Machine-learning estimates, not calculations

According to surrogate r²SCAN+rVV10, CrSb(0001) (P63/mmc) on top of ZrSiS(001) (P4/nmm) has an interfacial work of separation of 1 J m-2. At the surrogate r²SCAN+rVV10 level, BaPbO3(100) (Imma) on top of GeAsSe(001) (Pnna) shows an interfacial work of separation of 0.8 J m-2. At the surrogate r²SCAN+rVV10 level, In(101) (I4/mmm) on top of CdSe(111)A (F-43m) (remark: this method failed a lab check: work of separation) shows an interfacial work of separation of 0.7 J m-2. According to surrogate r²SCAN+rVV10, NdCd(111) (Pm-3m) on top of MgCl2(0001) (P-3m1) (remark: this method failed a lab check: work of separation) has an interfacial work of separation of 0.3 J m-2.